Surrogate-model predictions

According to ML-HSE06, the 1NN complex of the Sc_Ca substitutional defect with Sr at a site normally held by Ca in fluorite CaF2 has a charge-conserving binding energy for Sc_Ca(-1) + Sr_Ca(0) → Sc_Ca–Sr_Ca(-1) of 0.24 eV.
According to ML-predicted HSE06, a single Mn atom replacing Zn adjacent to Si occupying one Zn site in zinc-blende ZnS in F-43m has an association energy for Mn_Zn(-1) + Si_Zn(0) → Mn_Zn–Si_Zn(-1) of 0.37 eV.
According to ML-predicted HSE06, the W_In-W_In pair in InGaZnO4 in P2/m (an ordered alloy) has a binding energy in the neutral charge state of -0.06 eV.
According to ML-estimated HSE06, interstitial beryllium paired with an O_i interstitial in Hf0.5Zr0.5O2 in hafnia's polar orthorhombic form, with Hf and Zr in alternate (001) planes (remark: shallow levels aren't counted) has a ε(+3/+2) above the valence band maximum of 0.43 eV.